Estimates, from a fitted model

For each compound: ML-estimated energy gap [eV]; ML-estimated average atomic volume [Å³]
GaBiCl6 = 3.47 28.9
Nd5P2S9Cl3 (Pbcm) = 2.73 23.5
CrTaS4 = 0.76 18.54
BiTe3 = 0.16 33.3
Ba2Ga2O5 (P-1) = 4.37 16.20
Zn0.8Fe0.2Se = 2.24 22.7
Sn0.85Si0.15S = 1.53 24.8
Ba2Ga2CdPtO8 = 2.67 14.68
GdH2AsO5 = 5.44 10.94
CsTaO3 = 3.86 17.42
Ce0.94La0.06O1.95 = 3.21 13.47
La4GdAl3O12 = 6.24 12.29
TlIO2F2 (Pca21) = 3.94 18.09
EuFeS3 = 0.82 20.1
BeHgS2 = 2.49 18.80
LiGa0.41In0.59Te2 = 1.80 30.7
Ca0.75Mg0.25Ga2S4 = 3.57 21.8
AlS (aluminum monosulfide) = 2.64 20.9
LiPrNiO3 = 2.86 11.47
Bi13S17Br2.94Cl0.06 = 1.19 25.6
Ca2BeAs2 = 1.49 22.2
Li0.39Cu1.61ZnSnS4 = 1.57 20.1
CsAuBr2.7Co0.3 = 1.98 32.9
BiOBr0.38Cl0.62 = 2.96 19.40
FeNd(SeO3)3 = 2.66 14.23
NaZr2V3O12 = 2.96 14.99
Cs3Sb0.77Bi1.23Br9 (P-3m1) = 2.42 38.6
TlFeTe2 = 0.24 28.7
Sr2PN3 = 3.39 14.48
Na0.5Li0.5MnO4 = 2.00 13.23
Ag0.2Li0.8AlSe2 = 3.32 23.0
BaNa8Se5 = 2.66 26.8